A fitted model's guesses for materials that may not exist.

ML-r2SCAN meta-GGA predicts that Zr(HVO4)2 (No. 110) has a ΔEf of -2.4 eV atom⁻¹. ML-r2SCAN+rVV10 gives GaSn2As2 (No. 82) a ΔEf of -0.1 eV atom⁻¹. ML-r2SCAN+rVV10 predicts that Rb2UNp2S6 (No. 12) has a ΔEf of -1.9 eV atom⁻¹. ML-r2SCAN meta-GGA gives Lu3ScPb8O14 (R-3m) a ΔEf of -2.2 eV atom⁻¹. ML-r2SCAN+rVV10 predicts that Bi3AuSe2 (Cmmm) has a ΔEf of -0.1 eV atom⁻¹. ML-r2SCAN meta-GGA gives Hf3Sc2Mn3Zn5Rh3 (R3m) a ΔEf of -0.5 eV atom⁻¹. ML-HSE06 hybrid DFT predicts that hafnium sesquioxide (No. 62) has a ΔEf of -3.2 eV atom⁻¹. ML-r2SCAN meta-GGA predicts that CaTaC4 (No. 12) has a ΔEf of -0.2 eV atom⁻¹. ML-r2SCAN meta-GGA gives La2NiPd (P21/m) a ΔEf of -0.5 eV atom⁻¹. ML-r2SCAN meta-GGA gives TlSbSO3 (No. 15) a ΔEf of -1.1 eV atom⁻¹. ML-r2SCAN meta-GGA gives ScFeRu2 (No. 123) a ΔEf of -0.2 eV atom⁻¹. ML-r2SCAN+rVV10 predicts that C12H12CuN2O2S (No. 2) has a ΔEf of -0.1 eV atom⁻¹.